Machine-learning estimates for materials that may not exist (not calculations)

Calculations on orthorhombic Fe3Ca2O3S2 (Pbam) with ML-r2SCAN yield a zone-center wavenumber νLO of the highest longitudinal mode of 598 1/cm. With ML-r2SCAN+rVV10, we obtain for orthorhombic AgCsSe4 (P212121) a zone-center wavenumber νLO of the highest longitudinal mode of 248 1/cm.